# Surrogate-model predictions (not first-principles results)

We ran ML-r²SCAN on a Sc2Ta3Ti4VFe4(01-18) slab (R-3m) and found that its surface formation energy is 2.20 J/m^2. When a Ta2MnRe(110) slab (Fm-3m) is calculated with ML-r²SCAN, the surface formation energy is 3.28 J/m^2. When a MnFe4In5O15(170) slab (Cmcm) is calculated with ML-r2SCAN+U+rVV10, the surface formation energy is 1.41 J/m^2. When the (11-21) surface of Ni3MnO5 (P-62m) is calculated with ML-r²SCAN, the surface formation energy is 1.39 J/m^2.